Surrogate-model predictions

We ran ML-estimated DFT-HSE06 on a defect pair of an interstitial C atom and a Lu substitutional on Hf in monoclinic HfO2 (remark: shallow levels aren't counted) and found that its transition level above valence band (-3/-4) is 5.55 eV.